A fitted model's guesses for materials that may not exist.

## Nb2Be (I4/mcm), (201) surface
ML-r2SCAN results
surface energy: 2.72 J/m2

## Cd$_{2}$MnO$_{4}$ (Pbam, No. 55)
ML-r2SCAN+U results
formation energy: -1.56 eV/atom

## Co$_{2}$NiCuN (R3m, No. 160)
ML-r2SCAN results
bulk modulus: 212 GPa

## Li3TlTeP2S4 (Cmmm, no. 65)
ML-r2SCAN results
remark: without LO-TO splitting
highest zone-center phonon: 594 cm-1